Estimates from a network trained on simulations for materials that may not exist (not simulated directly).

According to ML-r2SCAN and HSE06, tetragonal Y3ZnAlS7 (P41) has a maximum shear piezoelectric coefficient d of 11.5 pC/N. According to ML-DFT-r2SCAN, rhombohedral SrMgAgZn (R3m) has a density of 4.50 g/cm3. At the ML-r2SCAN shifted to the HSE06 gap level, rhombohedral magnesium phosphide (R-3c) shows a Δn(589 nm) of 0.049. According to ML-r2SCAN+U, tetragonal WMo2O7 (P4/mbm) has a bulk modulus of 229 GPa. According to ML-DFT-r2SCAN, tetragonal CaRu2In2As (P4/mmm) has a tensile modulus of 131 GPa. At the ML-DFT-r2SCAN level, triclinic CaZn2(AsO4)2 (P-1) shows a real part of the refractive index of 1.75. According to ML-r2SCAN shifted to the HSE06 gap, rhombohedral RbDyO2 (R-3m) has a refractive index for 589 nm light polarised parallel to the c-axis of 1.83. According to ML-r2SCAN shifted to the HSE06 gap, Ba3GeO5 (R3m) has an absorption threshold for vertical transitions at α = 10 μm⁻¹ of 5.73 eV. According to ML-DFT-r2SCAN, tetragonal Zr2AlHg (P4mm) has an elastic stiffness constant C33 of 134 GPa. According to ML-r2SCAN+rVV10, orthorhombic CaSrSnTe3 (Cmcm) has a cohesive energy including spin-orbit coupling of 3.68 eV atom⁻¹. According to ML-DFT-r2SCAN, cubic TiNi2Zn (Fm-3m) has an average interband dielectric loss factor ε″ over the 800–2500 nm band of 27.0. According to ML-DFT-r2SCAN, monoclinic Y3Ag2Sn4 (C2/m) has a mean sound velocity vm of 2.36 km s⁻¹.